Surrogate-model predictions

| Compound | Space group | System | Functional | Remark | Result |
|---|---|---|---|---|---|
| diamond cubic elemental silicon | Fd-3m | complex formed by Pd on a lattice site and the C interstitial | ML-predicted HSE06 | shallow levels aren't counted | transition level above valence band (+1/0) 0.18 eV |
| cubic ZnTe (zinc telluride) | F-43m | complex formed by C substituting for Te and N substituting for Te | ML-predicted HSE06 | shallow levels aren't counted | transition level above valence band (-1/-3) 0.66 eV |
| sphalerite zinc monoselenide | - | complex formed by Cl substituting for Se and Ti substituting for Zn | ML-predicted HSE06 | shallow levels aren't counted | transition level above valence band (+3/+2) 0.35 eV |
| 2H-tungsten(IV) selenide | - | complex formed by Fe substituting for W and Ga substituting for W | ML-HSE06 | shallow levels aren't counted | transition level above valence band (-2/-3) 1.16 eV |